Task: estimate the ML-r²SCAN result for Tl4Te4At9O4F3 [Pmm2] (remark: without LO-TO splitting).
Answer: highest phonon wavenumber at q = 0 (without LO–TO splitting) 689 cm^-1